Al0.6Zr0.4O1.7 on a Si substrate
functional: ML-r²SCAN with hybrid band edges
remark: a learned potential made the glass; this method failed a lab check
Ec(Al0.6Zr0.4O1.7) - Ec(Si): 1.43 eV

Ho0.6Si0.4O1.7 on an InGaAs2 substrate
functional: ML-r²SCAN with hybrid band edges
remark: a learned potential made the glass; this method failed a lab check; 4f levels left out
Ec(Ho0.6Si0.4O1.7) - Ec(InGaAs2): 3.38 eV

La0.5Sm0.5O1.09N0.27 on a GaN substrate
functional: ML-r²SCAN with hybrid band edges
remark: a learned potential made the glass; this method failed a lab check; 4f levels left out
Ec(La0.5Sm0.5O1.09N0.27) - Ec(GaN): 0.86 eV

Sn0.8Sm0.2O1.9 on a 4H-SiC substrate
functional: ML-r²SCAN with hybrid band edges
remark: a learned potential made the glass; this method failed a lab check; 4f levels left out
Ec(Sn0.8Sm0.2O1.9) - Ec(4H-SiC): -1.68 eV